Estimated by a model fitted to DFT

## hexagonal GaN, Ta_Ga–Fe_Ga complex
ML-predicted hybrid DFT (HSE06) results
pairing energy (energy cost of separating the pair) for Fermi level at the conduction band minimum: 0.7 eV

## α-quartz SiO2 (space group P3_221), O_i–Ag_Si complex
ML-hybrid DFT (HSE06) results
pairing energy (energy cost of separating the pair) for (Ag_Si-O_i)′′′′′ formed from Ag_Si′′′ + O_i′′: -2.51 eV

## 3C-SiC (space group F-43m), As on C's site next to P on Si's site
ML-hybrid DFT (HSE06) results
pairing energy (energy cost of separating the pair) for (As_C-P_Si)^{•} formed from As_C^{•} + P_Si^{•} + e⁻: -0.16 eV

## ordered Hf0.5Zr0.5O2 (space group Pc), Cd_Hf–As_Hf complex, ordered alloy
ML-predicted hybrid DFT (HSE06) results
pairing energy (energy cost of separating the pair) for neutral defects: 3.33 eV